Approximate values: calculated results with some random noise added.

For vanadium (V, which isn't a vacancy) on Si's site next to interstitial F in 4H-SiC (P63mc), the approximate HSE charge-state transition level (−/2−) referenced to the VBM is 2.4 eV.
Estimated charge-state transition level (−/3−) referenced to the VBM for the Va_O-Ta_Zr complex in monoclinic zirconium dioxide (approximate r²SCAN): 4.89 eV.
In this work, the charge-state transition level (+/0) referenced to the VBM for the Li_Be-Li_Be complex in alpha-beryllia at the approximate r²SCAN level is -0.11 eV.
Property: charge-state transition level (+/0) referenced to the VBM; system: the Mg_Si-C_O complex in quartz (silicon dioxide) (P3221) (remark: C_O–Mg_Si(+1) may not be converged); approximate PBE0 value: 4.99 eV.
